Machine-learning estimates, not calculations

We ran surrogate HSE06 on Zn on Si's site next to Zn on Si's site in α-quartz SiO2 [P3221] and found that its pairing energy ((Zn_Si–Zn_Si)′′′ formed from Zn_Si′′ + Zn_Si′, positive = bound) is -0.86 eV.